Estimates, from a fitted model

ML-estimated bulk modulus B [gigapascals]
CNZn3: 128
P4Sn3: 47.1
B2Nd4O17Zr4: 160
Si4Zr5: 140
Ti0.7Mn0.3C0.99: 247
GdNbO6Sr2: 140
HgNaNi: 50.0
Fe0.8Zn1.98Al0.11O4: 142
Rb0.8K0.2AlN4H8: 24.9
O4SiTi: 173
Ga0.1944Mn2.2356Fe0.47Ca0.12Al1.98Si3O12: 179
Li4Fe2O5: 107
Mn3Cu0.3Rh0.7N0.87: 140
Ho2S7Sn2: 71
Li4As4BrNO6: 37.0
As6Br3O2 (P21/c): 14.5
CeFe8Hf3 (P6_3/mmc): 146
Cs2Sb3H3Si3S4O6: 21.4
In4SiC4: 104
Pb0.9Sr0.1Se: 51
CoH6Re2: 124
BaCsBi: 16.5
Ce0.06Ba0.94: 9.6
RbS13: 10.8
PbV: 83
F3ORb2Y: 48.3
Au0.2Pd0.8Te2: 63
MgPdTeO6: 131
CoIrSbGa: 163
FeS3Sb: 38.4
FeSTe2Zn2: 49.3
Co4Sb12Y: 93